Surrogate-model predictions

crystal	symmetry	functional	reflectance (λ = 633 nm) [%]
Yb$_4$Al$_6$Ga$_2$AgPt$_3$	Cmcm, orthorhombic	ML-r²SCAN	55.5
Hf$_4$CS$_5$	P3m1, trigonal	ML-r²SCAN	30.1
Ho$_2$IrPd$_3$Ge$_4$	P-4m2, tetragonal	ML-r²SCAN	56.6
BaAuPSn$_2$	I4mm, tetragonal	ML-r²SCAN	49.8
Ca$_3$La$_{12}$MgAg$_2$	C2/m, monoclinic	ML-r²SCAN	68.3
Si$_3$AsS$_2$	Immm, orthorhombic	ML-r²SCAN	40.5
La$_2$Mg$_3$Bi$_3$	Pmmm, orthorhombic	ML-r²SCAN+rVV10	51.3
La3Au2Al	Fd-3m	ML-r²SCAN	64.1